Machine-learning estimates, not calculations

WS$_2$ (0001) on top of Bi$_2$Se$_3$ (0001) by ML-r2SCAN+rVV10 => work of separation W$_{sep}$ 0.27 J/m2
CuAu (101) bonded to Al-ended Ti$_3$AlC$_2$ (0001) by ML-r2SCAN+rVV10 (remark: this method has passed no lab check, and failed one on pairs that react) => work of separation W$_{sep}$ 2.9 J/m2